1. Sn (100)/1L-PdS$_{2}$ junction: ML-r²SCAN+rVV10 energy per unit area to separate the interface into unrelaxed slabs 0.44 J/m²
2. Ru (0001)/1L-Bi$_{2}$Se$_{3}$ junction: ML-r²SCAN+rVV10 energy per unit area to separate the interface into unrelaxed slabs 2.11 J/m²
3. CuZn (110)/1L-SnO junction: ML-r²SCAN+rVV10 energy per unit area to separate the interface into unrelaxed slabs 0.91 J/m²
4. NiSi$_{2}$ (110)/1L-BiOBr junction: ML-r²SCAN+rVV10 energy per unit area to separate the interface into unrelaxed slabs 0.29 J/m²
5. NbC (100)/1L-BiOBr junction: ML-r²SCAN+rVV10 energy per unit area to separate the interface into unrelaxed slabs 0.45 J/m²
6. CoSi$_{2}$ (111)/1L-phosphorene junction: ML-r²SCAN+rVV10 energy per unit area to separate the interface into unrelaxed slabs 1.28 J/m²
7. Tl (10$\bar{1}$0)/1L-SnSe junction: ML-r²SCAN+rVV10 energy per unit area to separate the interface into unrelaxed slabs 0.50 J/m²
8. Cu (100)/1L-SnS junction: ML-r²SCAN+rVV10 energy per unit area to separate the interface into unrelaxed slabs 1.10 J/m²